Surrogate-model predictions

- bulk 2H-WSe2, Ti_W-K_i complex: surrogate HSE06 (remark: shallow levels aren't counted) transition level below conduction band (0/-1) 1.14 eV
- Hf0.5Zr0.5O2 in hafnia's polar orthorhombic form, with Hf and Zr in alternate (001) planes, K_Zr-La_Zr pair: ML-estimated HSE06 (remark: shallow levels aren't counted) ε(+2/+1) measured down from the conduction band edge 5.01 eV
- zircon (ZrSiO4), F_O-Te_O complex: ML-estimated HSE06 (remark: shallow levels aren't counted) transition level below conduction band (+1/-1) 1.29 eV
- Si-I, complex of carbon on the silicon site and interstitial cobalt: ML-estimated HSE06 (remark: shallow levels aren't counted) CBM-referenced depth of ε(+1/0) 0.24 eV
- monoclinic HfO2, Ba on Hf's site next to interstitial C: surrogate HSE06 (remark: shallow levels aren't counted) +2/0 thermodynamic level below the CBM 2.36 eV
- α-quartz SiO2, Sc on the Si sublattice next to interstitial Be: ML-HSE06 (remark: shallow levels aren't counted) +1/-1 transition level relative to the CBM (downward) 1.64 eV
- β-Si3N4, Be atom occupying a Si site next to a Zr_Si substitution: ML-estimated HSE06 (remark: shallow levels aren't counted) energy of the -2/-3 transition below the conduction band bottom 0.12 eV
- monoclinic ZrO2, La atom occupying a Zr site next to a Fe atom at an interstitial site: surrogate HSE06 (remark: shallow levels aren't counted) E_C − ε(0/-1) 1.31 eV